Cd0.0625Zn0.9375O/GaN on In0.3125Al0.25Ga0.4375N(10−10)
functional: ML-HSE06 + SOC
remark: this method failed a lab check
hole barrier from Cd0.0625Zn0.9375O into GaN: 0.0 eV

B12Co6Cr9P8Ta10 [C2]
functional: ML-DFT (r2SCAN)
G: 165 GPa

film of RuAl(110) on SiC(110) (zinc blende type)
functional: ML-r2SCAN+rVV10
remark: this method failed a lab check
ideal work of separation: 3.6 J/m2

BeCd3O8Rb2Tb2 [C2/m]
functional: ML-DFT (r2SCAN)
hole eff. mass: 2.7 m₀

As2MnO7Rb2 [I4mm], neutral oxygen vacancy, O-rich limit
functional: ML-r2SCAN+U
defect formation energy: 2.1 eV

melt-quenched amorphous As-Se-Mg (34 at.% Se and 4 at.% Mg, balance As)
functional: ML-DFT (r2SCAN)
remark: a learned potential made the glass
εs: 13

InPdPtY [P-6m2]
functional: ML-DFT (r2SCAN)
ωp: 4.9 eV

B2Ge3LaLi3O12 [P1]
functional: ML-DFT (r2SCAN)
static dielectric constant κ: 9

junction between Ge0.75Si0.25 and Ge0.09375Si0.90625, strained to Si (001)
functional: ML-HSE06 + SOC
remark: this method failed a lab check
electron barrier from Si0.25Ge0.75 into Si0.90625Ge0.09375: -0.2 eV

Na3Ag5Cl8 [R-3m]
functional: ML-r2SCAN+D4
B0: 41 GPa

Ga4In4N10ScY [Pmn21]
functional: ML-DFT (r2SCAN)
predicted band gap: 1.2 eV

Cl13Mo6Na [P-1]
functional: ML-r2SCAN+U
hole eff. mass: 15 m₀

Ge2Se5Sr2 [P21/c], bromine dopant on a selenium site
functional: ML-r2SCAN+rVV10 with HSE06 band edges
remark: further charges may be stable
(+1/0) charge transition level above the VBM: 1.6 eV

As3Ba5 [P63/mcm]
functional: ML-r2SCAN+rVV10
G: 18 GPa

1L-MoSe2/AuAl2(111)
functional: ML-r2SCAN+rVV10
unrelaxed separation energy per unit area: 0.6 J/m2

Ga2MoZr6 [P-62m], (10-10) slab
functional: ML-DFT (r2SCAN)
E_surf: 1.7 J/m2

Tc2PdTl8 [P3m1]
functional: ML-DFT (PBEsol)
G: 15 GPa

Bi3Hf3P2 [P63/mcm]
functional: ML-DFT (r2SCAN)
ωp: 3.2 eV

RbCaF3(100) on Ge(111)
functional: ML-r2SCAN+rVV10
remark: this method failed a lab check
ideal work of separation: 0.5 J/m2

LaRh(111) on Gd2Ti2O7(110)
functional: ML-r2SCAN+rVV10
remark: this method failed a lab check
ideal work of separation: 1.4 J/m2

CuPuO3 [R-3c]
functional: ML-hybrid DFT (HSE06)
predicted band gap: 1.9 eV

S8Si2SrY2 [Cc]
functional: ML-DFT (r2SCAN)
formation energy from the elements: -1.7 eV atom⁻¹

Zn3Sn [Pm-3m], (100) surface
functional: ML-DFT (r2SCAN)
WF: 4.3 eV

ThO2Br [Cmcm]
functional: ML-r2SCAN+rVV10
remark: without LO-TO splitting
highest Γ-point phonon frequency: 680 cm^-1